ML estimates for possibly hypothetical materials (not simulated directly).

| Crystal | Space group | System | Method | Result |
|---|---|---|---|---|
| Cu5Al4 (112) surface | I4/mmm, No. 139 | - | ML-BEEF-vdW, on RPBE's structures | energy of adsorption E_ad of nitrogen at the BEEF-vdW level -0.2 eV |
| Y3MnSi5 (20-21) surface | P-62m, No. 189 | - | ML-DFT-r2SCAN | meta-GGA (r2SCAN) adsorption energy for *O -2.0 eV |
| Th9Ni9O23 | R-3 | (31-42) surface | ML-RPBE | DFT-RPBE adsorption energy E_ads of H -0.6 eV |
| Au2Al2S | R-3m | (01-12) surface | an ML model of the study of adsorption in HSE06 (starting from r2SCAN's structures) | ΔE_ads(CO) at the HSE06 level -0.4 eV |